Surrogate-model predictions

crystal  theory  remark  work of separation [J/m²]
ZrNi₃ (10-10) (P6₃/mmc)/Cr₅B₃ (001) (I4/mcm)  ML-estimated r2SCAN+rVV10  -  5.14
TiAl (101) on spinel-type MgAl₂O₄ (001)  ML-estimated r2SCAN+rVV10  this method failed a lab check: a work of adhesion's change between two substrates  0.82
Sc (0001) on GeO₂ (110) (rutile type)  ML-estimated r2SCAN+rVV10  this method failed a lab check: a work of adhesion's change between two substrates  3.59
V₃B₂ (100) (P4/mbm)/TiRe (100) (Pm-3m)  ML-estimated r2SCAN+rVV10  -  7.14